# Neural-network predictions (not calculations)

We ran ML-DFT-r2SCAN on FeLa$_{4}$Ge [C2/c] and found that its Drude plasma energy ħΩ_p is 1.8 eV.